# Properties predicted by machine learning for materials that may not exist (not first-principles results)

Eu₂Zn₂Sn₆Te₃Pd₅ [I4mm, #107] | ML-DFT-r2SCAN | reflectance at a wavelength of 650 nm: 51 %
lanthanum rhodium nitride (La₃RhN₃) [C2/m, #12] | ML-DFT-r2SCAN | root-mean-square Fermi velocity: 3.2 ×10⁵ m/s
La-Co-Rh compound La₄CoRh [C2/c, #15] | ML-DFT-r2SCAN | DOS spin polarization at EF: 3 %
Co₆Fe₂CrZn₅Ti₁₂ [I4mm, #107] | ML-DFT-r2SCAN | imaginary permittivity ε″ at 633 nm: 26
C26Br20B2As8Zr8Pd [P-1] | ML-r²SCAN+SOC | spin splitting of the valence band: 0.0 meV
AlBeCaCN [P3m1, #156] | ML-DFT-r2SCAN | tensile modulus: 289 GPa
Ni4AlSe2 [Cmcm] | ML-r²SCAN+rVV10 | V/N: 15 Å^3/atom
ZrSi₂O₆ [Cm, #8] | ML-DFT-r2SCAN | polaron binding energy E_pol (electron): 412 meV